Please note that all values here are machine-learned estimates of the indicated method's results, not actual calculations or measurements. Some random noise has been added.

Checked the ML-HSE06 binding energy (positive if they attract) (between neutral defects) for the complex formed by Zr in an interstitial position and Ni in an interstitial position in ceria (CeO2) (Fm-3m, no. 225) and got about 0.8 eV.
Entry for the interface between Fe(110) and rock salt-type CaO(001) containing H impurities at 9.6e14 cm⁻² (remark: not checked against measurements): ML-r2SCAN relaxed interfacial work of separation = about 0.43 J m-2.
ML-r2SCAN+rVV10 work of separation (relaxed, with the impurity staying on whichever surface gives the lower energy) for the Pd(001)/X2 oxyorthosilicate-type Y2SiO5(-111) interface with O at a coverage of 1.00 ML (remark: this method failed a lab check: a work of adhesion's change between two substrates): about 0.9 J m-2.
Our ML-r2SCAN estimate of the work of separation after relaxation for Au(111) on Ti-ended 211 MAX-type Ti2SC(0001) with 0.44 ML of F trapped beneath the film (remark: not checked against measurements) is 0.8 J m-2.
The short answer is that the ML-r2SCAN work of separation after relaxation for Bi(0001) on ruthenium diboride-type OsB2(110) with 11.9 B atoms per square nanometre trapped beneath the film (remark: not checked against measurements) is 0.7 J m-2.
For reference, the ML-r2SCAN interfacial dopant segregation energy for the O_i defect at the interface of Si(001) with an overlayer of Zn (remark: an idealized interface) is -0.34 eV.
For the defect in germanium (Ge) made by adding an interstitial Fe atom to a single SeV defect, the trap binding energy (last interstitial only, all species neutral, positive if trapped) expected from ML-HSE06 is 3.38 eV.
Within ML-r2SCAN, the interfacial segregation energy (energy at the preferred interface site, taking the semiconductor interior as zero) for B at an interstitial site at the boundary between SiGe(001) and a film of Ca5Ge3 (remark: an idealized interface) comes to -3.41 eV.
System: Ta on Ge's site next to interstitial Ni in alpha-quartz GeO2 (P3121); functional: ML-HSE06; E_b (positive if bound) for neutral defects: 0.93 eV.
For Ta at an interstitial site neighboring Cl at an interstitial site (Ta_i–Cl_i) in diamond cubic Si, the ML-HSE06 binding energy (neutral pair from neutral constituents, isolated defects minus complex) is 0.3 eV.
The predicted segregation energy for a single vanadium interstitial at the buried interface of Rh-covered Ge(001) (remark: an idealized interface), using ML-r2SCAN, is -2.8 eV.
